Surrogate-model predictions

## α-quartz SiO2 in P3221, nearest-neighbour pair of the C-on-O substitution and the O interstitial
ML-predicted HSE06 results
remark: shallow levels aren't counted
ε(+1/0) − E_V: 2.73 eV

## wurtzite AlN in P63mc, interstitial N with Zn at a site normally held by Al as its nearest neighbour
ML-HSE06 results
neutral binding energy: 2.41 eV

## TaC, Mo substituting C and migrating via a C vacancy, rock-salt
ML-r2SCAN results
migration enthalpy: 4.2 eV

## A-La2O3, N on O's site next to Nb on La's site
estimated HSE06 results
remark: shallow levels aren't counted
(-2/-3) level measured from the valence band maximum: 5.21 eV

## cubic diamond (C), Cl at a C site beside an As_C substitution
ML-HSE06 results
remark: shallow levels aren't counted
+3/+2 ionization level above the VBM: 0.95 eV

## AlAs in F-43m, migration of interstitial nickel, zinc-blende, charge +2
surrogate r2SCAN results
migration barrier: 0.7 eV

## β-Ga2O3 in C2/m, In_Ga substitution beside an As_O substitution
surrogate HSE06 results
binding energy (Fermi level at the conduction band's bottom): -0.04 eV

## zinc-blende GaAs, nearest-neighbor pair of substitutional Ta on the Ga sublattice and Cd on the Ga site
estimated HSE06 results
complex binding energy, Cd_Ga(-1) + Ta_Ga(0) → Cd_Ga–Ta_Ga(-1): 0.09 eV

## Ge, interstitial F next to a vanadium substitutional
ML-predicted HSE06 results
binding energy (vanadium_{Ge}^+ + F_{i}^- → (vanadium_{Ge}–F_{i})^0, positive if bound): 0.84 eV

## 4H-carborundum in P6_3mc, substitutional vanadium impurity at the silicon site next to a substitutional antimony impurity at the carbon site
ML-estimated hybrid DFT (HSE06) results
remark: shallow levels aren't counted
charge-state transition level (+1/0) under the CBM: 1.55 eV

## cubic BAs in F-43m, nearest-neighbour configuration of a single Ni interstitial and substitutional Li on the B site
ML-predicted HSE06 results
binding energy (positive if they attract) (Li_B(-1) + Ni_i(0) → Li_B–Ni_i(-1)): 0.62 eV

## ZnTe in F-43m, interstitial tungsten diffusion, zinc-blende, charge +3
surrogate r2SCAN results
diffusion barrier: 1.46 eV

## hafnon (HfSiO4), nearest-neighbor pair of a Be atom at an interstitial site and C replacing an O atom
estimated HSE06 results
remark: shallow levels aren't counted
location of ε(0/-2) above the valence band edge: 6.46 eV

## bixbyite In2O3, single Mg atom replacing In and one Be atom in place of a host In atom on neighbouring sites
ML-estimated HSE06 results
remark: shallow levels aren't counted
transition level for +1/0 relative to the VBM: 0.84 eV

## wurtzite GaN, Co_i defect as a nearest neighbour of the B_Ga substitutional defect
surrogate HSE06 results
remark: shallow levels aren't counted
+2/+1 thermodynamic level (from VBM): 1.54 eV

## ZrO2, Ti interstitial [+3], monoclinic
surrogate r2SCAN results
kinetic barrier to long-range diffusion: 2.41 eV